{"compound": "TlTmSe₂", "space_group": "R3̄m", "system": "at 300 kelvin", "method": "ML-r2SCAN+rVV10", "percent 4-phonon contribution to τ⁻¹ of heat-carrying phonons": 20.8}
{"compound": "CaSrCdP₂", "space_group": "Cmc2₁", "system": "at 300 kelvin", "method": "ML-r2SCAN+rVV10", "percent 4-phonon contribution to τ⁻¹ of heat-carrying phonons": 5.8}
{"compound": "ZrAl2InCu4S8", "space_group": "P-1", "system": "at 300 K", "method": "ML-r2SCAN+rVV10", "percent 4-phonon contribution to τ⁻¹ of heat-carrying phonons": 17.7}
{"compound": "tetragonal europium orthovanadate", "space_group": "I4₁/amd", "system": "at 300 kelvin", "method": "ML-DFT (r2SCAN)", "percent 4-phonon contribution to τ⁻¹ of heat-carrying phonons": 8.0}
{"compound": "BaSr₂Bi₆Te₄S₈", "space_group": "R3̄m", "system": "at 300 kelvin", "method": "ML-r2SCAN+rVV10", "percent 4-phonon contribution to τ⁻¹ of heat-carrying phonons": 9.5}
{"compound": "MgP₂", "space_group": "P2₁/c", "system": "at 300 kelvin", "method": "ML-DFT (r2SCAN)", "percent 4-phonon contribution to τ⁻¹ of heat-carrying phonons": 6.7}
{"compound": "AlV3O9", "space_group": "P-1", "system": "at 300 K", "method": "ML-DFT (r2SCAN)", "percent 4-phonon contribution to τ⁻¹ of heat-carrying phonons": 23.5}
{"compound": "iron indium selenide", "space_group": "I4̄2m", "system": "at 300 kelvin", "method": "ML-r2SCAN+rVV10", "percent 4-phonon contribution to τ⁻¹ of heat-carrying phonons": 12.2}
{"compound": "CsKLu₂Te₄", "space_group": "Pm", "system": "at 300 kelvin", "method": "ML-r2SCAN+rVV10", "percent 4-phonon contribution to τ⁻¹ of heat-carrying phonons": 9.3}
{"compound": "NaBiSe2", "space_group": "Fd-3m", "system": "at 300 K", "method": "ML-DFT (r2SCAN)", "percent 4-phonon contribution to τ⁻¹ of heat-carrying phonons": 11.8}
{"compound": "Gd2US5", "space_group": "Pnma", "system": "at 300 K", "method": "ML-DFT (r2SCAN)", "percent 4-phonon contribution to τ⁻¹ of heat-carrying phonons": 3.80}
{"compound": "NiLi₂SnSe₄", "space_group": "Ama2", "system": "at 300 kelvin", "method": "ML-DFT (r2SCAN)", "percent 4-phonon contribution to τ⁻¹ of heat-carrying phonons": 15.2}
{"compound": "MoNbF₆", "space_group": "P1̄", "system": "at 300 kelvin", "method": "ML-r2SCAN+U", "percent 4-phonon contribution to τ⁻¹ of heat-carrying phonons": 18.3}
{"compound": "LaSc₃(AlO₃)₄", "space_group": "R32", "system": "at 300 kelvin", "method": "ML-DFT (r2SCAN)", "percent 4-phonon contribution to τ⁻¹ of heat-carrying phonons": 4.71}
{"compound": "CoLa₂O₆", "space_group": "C2/m", "system": "at 300 kelvin", "method": "ML-r2SCAN+U+rVV10", "percent 4-phonon contribution to τ⁻¹ of heat-carrying phonons": 8.6}
{"compound": "Mg₂InTaN₄", "space_group": "Pmn2₁", "system": "at 300 kelvin", "method": "ML-DFT (r2SCAN)", "percent 4-phonon contribution to τ⁻¹ of heat-carrying phonons": 2.63}
{"compound": "KNaMg3O4", "space_group": "Cm", "system": "at 300 K", "method": "ML-DFT (r2SCAN)", "percent 4-phonon contribution to τ⁻¹ of heat-carrying phonons": 16.6}
{"compound": "BaCaAs₂O₇", "space_group": "Pnma", "system": "at 300 kelvin", "method": "ML-DFT (r2SCAN)", "percent 4-phonon contribution to τ⁻¹ of heat-carrying phonons": 19.1}
{"compound": "Li₃V₂CrF₁₈", "space_group": "R3̄", "system": "at 300 kelvin", "method": "ML-r2SCAN+U", "percent 4-phonon contribution to τ⁻¹ of heat-carrying phonons": 21.0}
{"compound": "Ra₂UO₂(PO₄)₂", "space_group": "P1̄", "system": "at 300 kelvin", "method": "ML-DFT (r2SCAN)", "percent 4-phonon contribution to τ⁻¹ of heat-carrying phonons": 22.6}
{"compound": "Nd₄Sm₂GeO₁₀", "space_group": "C2/m", "system": "at 300 kelvin", "method": "ML-DFT (r2SCAN)", "percent 4-phonon contribution to τ⁻¹ of heat-carrying phonons": 13.1}
{"compound": "ZrMn₂Te₃Se₆O₄", "space_group": "C2/c", "system": "at 300 kelvin", "method": "ML-DFT (r2SCAN)", "percent 4-phonon contribution to τ⁻¹ of heat-carrying phonons": 12.0}
{"compound": "MnNb₂Cu₇IrO₁₄", "space_group": "Cc", "system": "at 300 kelvin", "method": "ML-DFT (r2SCAN)", "percent 4-phonon contribution to τ⁻¹ of heat-carrying phonons": 18.5}
{"compound": "LaAs₃(BO₃)₄", "space_group": "R32", "system": "at 300 kelvin", "method": "ML-DFT (r2SCAN)", "percent 4-phonon contribution to τ⁻¹ of heat-carrying phonons": 31.1}
{"compound": "Hf(MoO₄)₂", "space_group": "Pnma", "system": "at 300 kelvin", "method": "ML-DFT (r2SCAN)", "percent 4-phonon contribution to τ⁻¹ of heat-carrying phonons": 32.3}
{"compound": "AgGa₃Sb₂Te₂", "space_group": "P4̄m2", "system": "at 300 kelvin", "method": "ML-r2SCAN+rVV10", "percent 4-phonon contribution to τ⁻¹ of heat-carrying phonons": 22.9}
{"compound": "ZnF2", "space_group": "I41/amd", "system": "at 300 K", "method": "ML-DFT (r2SCAN)", "percent 4-phonon contribution to τ⁻¹ of heat-carrying phonons": 12.5}
{"compound": "copper niobate", "space_group": "Pmmm", "system": "at 300 kelvin", "method": "ML-DFT (r2SCAN)", "percent 4-phonon contribution to τ⁻¹ of heat-carrying phonons": 10.0}
{"compound": "Sc₁₅Al₃InFeO₂₇", "space_group": "P1̄", "system": "at 300 kelvin", "method": "ML-DFT (r2SCAN)", "percent 4-phonon contribution to τ⁻¹ of heat-carrying phonons": 4.23}
{"compound": "CaSrZnP₂", "space_group": "Cmc2₁", "system": "at 300 kelvin", "method": "ML-r2SCAN+rVV10", "percent 4-phonon contribution to τ⁻¹ of heat-carrying phonons": 7.0}
{"compound": "ErMoH3RuF6", "space_group": "Pm", "system": "at 300 K", "method": "ML-r2SCAN+U", "percent 4-phonon contribution to τ⁻¹ of heat-carrying phonons": 12.5}
{"compound": "C₃BN₃", "space_group": "P6₃/m", "system": "at 300 kelvin", "method": "ML-DFT (r2SCAN)", "percent 4-phonon contribution to τ⁻¹ of heat-carrying phonons": 30.8}